Machine-learning estimates, not calculations

With ML-estimated r²SCAN+rVV10, we obtain for I4/mcm Ir3Si(001) on Fd-3m Si(110) (remark: this method failed a lab check: work of separation) a work of separation of 5.05 J/m².

With ML-estimated r²SCAN+rVV10, we obtain for TiSi2(001) (Fddd) on FeCo(110) a work of separation of 4.43 J/m².

Calculations on trigonal La2O3(0001) on CuBS2(110) with ML-estimated r²SCAN+rVV10 yield a work of separation of 0.68 J/m².

With ML-estimated r²SCAN+rVV10, we obtain for CoSi2(110) on Ho(10-11) a work of separation of 3.68 J/m².

With ML-estimated r²SCAN+rVV10, we obtain for Pnma Ca2Sn(001) on Pnma YFeO3(100) a work of separation of 2.04 J/m².

Calculations on LiBr(100) on SrCN2(01-12) with ML-estimated r²SCAN+rVV10 yield a work of separation of 0.58 J/m².

With ML-estimated r²SCAN+rVV10, we obtain for TaTe2(20-1) on HfMo2(100) a work of separation of 2.13 J/m².

With ML-estimated r²SCAN+rVV10, we obtain for Cu3Sn(021) on IrSi(101) a work of separation of 2.39 J/m².

Calculations on Cs(110) on Nb2AlC(0001) with ML-estimated r²SCAN+rVV10 yield a work of separation of 0.83 J/m².

Calculations on Pm-3m MgPd(100) on F-43m CdTe(110) with ML-estimated r²SCAN+rVV10 (remark: this method failed a lab check: work of separation) yield a work of separation of 1.53 J/m².

With ML-estimated r²SCAN+rVV10, we obtain for the interface between CoAl(110) and Al-terminated LiAlO2(101) (remark: this method failed a lab check: a work of adhesion's change between two substrates) a work of separation of 1.59 J/m².

Calculations on MoGe2(100) on CeO2(111) with ML-estimated r²SCAN+rVV10 (remark: this method failed a lab check: work of separation) yield a work of separation of 1.16 J/m².

With ML-estimated r²SCAN+rVV10, we obtain for YZn(110) on TiSi2(021) (Cmcm) a work of separation of 2.96 J/m².

With ML-estimated r²SCAN+rVV10, we obtain for ZrW2(110) on TaMoN(001) a work of separation of 3.14 J/m².

Calculations on Cu3Au(111) on TiAl-ended Ti3AlC(001) (antiperovskite structure) with ML-estimated r²SCAN+rVV10 (remark: this method has passed no lab check, and failed one on pairs that react) yield a work of separation of 2.98 J/m².

Calculations on Ru(0001) on CuAu3(100) with ML-estimated r²SCAN+rVV10 yield a work of separation of 3.65 J/m².

With ML-estimated r²SCAN+rVV10, we obtain for P63/mmc Os(10-10) on I4/mmm TaNi2(001) a work of separation of 5.42 J/m².

With ML-estimated r²SCAN+rVV10, we obtain for VB2(10-12) on MgGeO3(110) (remark: this method failed a lab check: work of separation) a work of separation of 1.49 J/m².

Calculations on Pnma Sr2Ge(100) on I41/amd ThSiO4(110) with ML-estimated r²SCAN+rVV10 yield a work of separation of 0.93 J/m².

With ML-estimated r²SCAN+rVV10, we obtain for TiSi2(010) (Cmcm) on RuAl(111) a work of separation of 5.7 J/m².

Calculations on Ca(001) on SiC(110) (zinc blende structure) with ML-estimated r²SCAN+rVV10 (remark: this method failed its lab check) yield a work of separation of 2.18 J/m².

Calculations on Nb2Se(001) on LaH2(111) with ML-estimated r²SCAN+rVV10 yield a work of separation of 1.32 J/m².

Calculations on Ru(0001) on Ta2C(01-11) with ML-estimated r²SCAN+rVV10 yield a work of separation of 4.91 J/m².

With ML-estimated r²SCAN+rVV10, we obtain for TaS2(0001) on BaMg2Sb2(10-11) (remark: this method failed a lab check: work of separation) a work of separation of 0.78 J/m².

Calculations on BP(110) on Li3Sb(110) with ML-estimated r²SCAN+rVV10 yield a work of separation of 1.15 J/m².

Calculations on Nb3Al2C(100) on HfSi2(010) with ML-estimated r²SCAN+rVV10 yield a work of separation of 3.79 J/m².

Calculations on P63/mmc Zn(10-10) on Im-3m Li(100) with ML-estimated r²SCAN+rVV10 yield a work of separation of 1.37 J/m².

Calculations on ScAlN2(010) [wurtzite (10-10)] on Ba3P14(010) with ML-estimated r²SCAN+rVV10 yield a work of separation of 1.13 J/m².

Calculations on ErMg(110) on Li2AgSb(110) with ML-estimated r²SCAN+rVV10 (remark: this method failed a lab check: work of separation) yield a work of separation of 1.67 J/m².

Calculations on Sr2Ta2O7(010) on RbGeI3(100) with ML-estimated r²SCAN+rVV10 yield a work of separation of 0.34 J/m².

With ML-estimated r²SCAN+rVV10, we obtain for Nb3Si(100) on Nb5B6(010) a work of separation of 4.36 J/m².

Calculations on NiTe2(0001) on SrAg5(0001) with ML-estimated r²SCAN+rVV10 yield a work of separation of 1.3 J/m².